crystal & symmetry & case & functional & surface energy per unit area [J/m²] \\
\hline
NdTh3S6 & I4_1/amd, #141 & (110) surface & ML-r2SCAN+rVV10 & 0.81 \\
Tb3TaO7 & C222_1, #20 & (011) surface & ML-r2SCAN meta-GGA & 1.04 \\